# Output of a DFT surrogate for materials that may not exist

single-layer InSe/W(110) interface; ML-r²SCAN+rVV10 with HSE06 band edges (remark: this method failed a lab check); φ_Bn 1.05 eV
single-layer WSe2/ZrN(100) interface; ML-r²SCAN+rVV10; energy per unit area to separate the interface into unrelaxed slabs 0.96 J/m^2
ZnO(10-10) with a Ti2AlC overlayer; ML-r²SCAN; interfacial energy -3.30 J/m^2
F6 In2 K1 Sc1 [C2/c]; ML-r²SCAN; direction-averaged phonon thermal conductivity of the isotopically pure crystal at 300 K from the Boltzmann transport equation with r2SCAN 0.76 W/(m K)
F-43m GaAs(110) on Pn-3m Cu2O(110); ML-r²SCAN+rVV10 with HSE06 band edges; valence band discontinuity ΔE_v (positive if higher in GaAs) 0.38 eV
Au1 Ir4 La8 (01-12) [R-3m]; ML-r²SCAN; surface energy γ 0.66 J/m^2
amorphous C0.74Si0.15O0.11 (2.637 g/cc); ML-r²SCAN+rVV10 (remark: a learned potential made the glass); elastic modulus (E) 264 GPa
In1 Rb1 Se1 Te1 [Ima2]; ML-HSE; predicted band-gap energy 2.43 eV
Pm-3m TiRu(100) on F-43m InP(111)A, fit 4; ML-r²SCAN+rVV10 with HSE06 band edges (remark: this method failed a lab check); φ_Bn 0.48 eV
ZnS(110) (F-43m)/V2MoO8(010) (Cmm2) heterointerface; ML-r²SCAN+rVV10 with HSE06 band edges; valence band discontinuity ΔE_v (positive if higher in ZnS) 0.91 eV
amorphous Ge0.37Te0.23Ga0.22Se0.18; ML-r²SCAN (remark: a learned potential made the glass); total dielectric constant (electronic + ionic) 19.1
Mo3 N13 V9 Zr2 (11-20) [P-6m2]; an ML model of the study of adsorption in HSE06 (starting from r²SCAN's structures); F adsorption energy (HSE06) -2.10 eV